Properties predicted by machine learning for possibly hypothetical materials (not calculations):

* Sc₂Ti₃O₇Se₂ (100) [Cmc2₁]: ML-DFT (r2SCAN) VBM depth below vacuum 6.4 eV